# Estimates from a network trained on simulations for materials that may not exist

ML-r²SCAN+rVV10 predicts that tetragonal ordered BeTe0.5S0.5 (I-42d) (remark: without LO-TO splitting) has a top zone-centre optical mode of 604 cm-1.
ML-r²SCAN+rVV10 gives the (010) surface of MgBe2Te3 (Cc) an ionization energy of 5.7 eV.
ML-r2SCAN gives the (001) surface of monoclinic Ag2Ge3Te4 (C2/m) an ionization energy of 4.7 eV.
ML-r²SCAN+rVV10 predicts that the (100) surface of tetragonal silicon monoselenide (P4_2/ncm) has an ionization energy of 5.0 eV.
ML-r2SCAN predicts that the (111) surface of monoclinic KZnSi9As5 (C2/m) has an ionization energy of 4.3 eV.
ML-r²SCAN+D3 gives melt-quenched amorphous Ga–Ge–As–Te–Se (24 at.% Ga, 23 at.% Ge, 13 at.% As, 32 at.% Te and 8 at.% Se) (remark: a learned potential made the glass) a predicted E_g excluding tail states of 1.3 eV.
ML-r²SCAN+rVV10 predicts that rhombohedral Sb2VTe4 (R-3m) has an E_form of -0.2 eV/atom.
ML-r²SCAN+rVV10 predicts that the hexagonal WB2(0001)/cubic NaCl(100) interface, fit 2 (remark: this method failed a lab check) has a work of separation of 0.5 J/m2.
ML-r2SCAN predicts that monoclinic CaLa2HfP4 (P2/m) has a bulk modulus of 82 GPa.
ML-r²SCAN with HSE06's shift predicts that melt-quenched amorphous SiHfAlOx (Si:Hf:Al = 58:33:9) (remark: a learned potential made the glass; this method failed a lab check) has a predicted Tauc gap energy E_T of 6.2 eV.
ML-r2SCAN predicts that paired Sb-on-Cu and Cu-on-Sb antisites in trigonal Cu3Sb2 (P3) (charge: 0) has a formation energy of a pair of neighbouring anti-site defects of 1.8 eV.
ML-r2SCAN predicts that tetragonal Sr2Ti2Nb15Fe3As4O12 (I4/mmm) has a plasma energy of 2.3 eV.